Values estimated by a neural network for known or invented materials.

ML-r2SCAN run on TiCu on AlGaN2(000-1) finished: interface energy = -0.62 J/m²
ML-r2SCAN run on ZnTe(001) covered by RuB2 finished: interface energy = 1.65 J/m²
ML-r2SCAN run on diamond(001) covered by Mg2La finished: interface energy = 3.08 J/m²
ML-r2SCAN run on InAlAs2(110) covered by α-FeSi2 finished: interface energy = 1.81 J/m²
ML-r2SCAN run on c-BN(001) covered by ScGa finished: interface energy = 2.09 J/m²
ML-r2SCAN run on GaP(001) covered by Ni5Ga3 finished: interface energy = 0.95 J/m²
ML-r2SCAN run on YCu2 on AlGaN2(000-1) finished: interface energy = 0.38 J/m²
ML-r2SCAN run on 4H-SiC(000-1) covered by Pd5B2 finished: interface energy = 1.26 J/m²
ML-r2SCAN run on Ge(111) covered by Pt2Te3 finished: interface energy = 0.31 J/m²
ML-r2SCAN run on ZnS(001) covered by Tm finished: interface energy = -3.87 J/m²
ML-r2SCAN run on N-terminated diamond(001) covered by TiGa3 finished: interface energy = 2.54 J/m²
ML-r2SCAN run on ZrB2 on diamond(111) finished: interface energy = 3.83 J/m²